Values estimated by a neural network for materials that may not exist.

Compound, Method, Remark, Electron barrier [eV]
a-Y0.6Mg0.4O1.3/SiGe heterojunction, ML-r²SCAN with hybrid band edges, a learned potential made the glass; this method failed a lab check, 2.01